A fitted model's guesses (not simulated directly):

formula & symmetry & functional & plasma frequency [eV] \\
\hline
Sr4Sb2N & I4/mmm & ML-r²SCAN & 2.06 \\
Ni-Al compound Ni$_{2}$Al$_{5}$ & P4/mbm & ML-r²SCAN & 4.09 \\
Ti$_{3}$Zn$_{2}$O (titanium zinc oxide) & P4$_{1}$32 & ML-r²SCAN & 1.86 \\
Al-Ag-Au compound Al$_{3}$AgAu$_{12}$ & P4/mmm & ML-r²SCAN & 6.95 \\